Crystal; Symmetry; Case; Method; Remark; Result
tetragonal CaZr3Ta6Al12Ir2; I4/mmm, #139; -; ML-r2SCAN meta-GGA; -; shear modulus μ 92 GPa
cubic thallium niobium sulfide Tl3NbS4; I-43m, #217; -; ML-HSE06 hybrid DFT; -; high-frequency dielectric constant ε∞ 6.33
glassy ZrHfLaOx (Zr:Hf:La = 62:20:18); -; -; ML-r2SCAN meta-GGA; a learned potential made the glass; static relative permittivity εr 23.4
tetragonal zinc zirconium oxide Zn2ZrO4; P4322, #95; N_O, in the growth that favours it most; ML-r2SCAN with HSE06 band edges; further charges may be stable; formation energy (EF = Eg/2) 2.21 eV
Mg2MoN5; C2/m; (101) surface; ML-r2SCAN meta-GGA; -; surface energy per unit area 0.57 J/m²
ZrTiSb2; P21; -; ML-r2SCAN meta-GGA; -; plasma frequency ωp 2.88 eV
InAs0.8125Sb0.1875/CdS, strained to GaSb (001); -; -; ML-HSE06 + spin-orbit coupling; this method failed a lab check; valence band offset of InAs0.8125Sb0.1875 with respect to CdS 1.37 eV
KPrGeO3; C2/m; -; ML-r2SCAN meta-GGA; without LO-TO splitting; maximum zone-center phonon frequency (no LO-TO splitting) 703 cm-1
monoclinic AgAlGeTe4; Cc, #9; at 300 K; ML-r2SCAN+rVV10; -; kL (no isotope scattering) 1.81 W/m·K
tetragonal La5Ta2Al2Ga3Si3; P4/mmm, #123; -; ML-r2SCAN meta-GGA; -; estimated bandgap energy 0.00 eV
orthorhombic YGe(001) grown on monoclinic MoO2(10-1); -; -; ML-r2SCAN+rVV10; this method failed a lab check; work of separation W_sep 2.00 J/m²
Al0.125Ga0.875Sb/Al0.375Ga0.625Sb, strained to In0.1875Ga0.8125Sb (001); -; -; ML-HSE06 + spin-orbit coupling; this method failed a lab check; conduction band offset of Al0.375Ga0.625Sb with respect to Al0.125Ga0.875Sb 0.25 eV
Cs4HfIn4SiP8; I222; interstitial P; ML-r2SCAN with HSE06 band edges; further charges may be stable; trap level Et − Ev (0/+1) 0.86 eV
orthorhombic KV2SbO8(100); Pnma, #62; -; ML-r2SCAN meta-GGA; -; ionization energy 7.33 eV
monoclinic Ba2Sn2Ge3PbO14; C2/c, #15; -; ML-r2SCAN meta-GGA; -; E_f -2.03 eV/atom
glassy SiZnBCaOx (Si:Zn:B:Ca = 51:16:17:16); -; -; ML-r2SCAN meta-GGA; a learned potential made the glass; static relative permittivity εr 6.36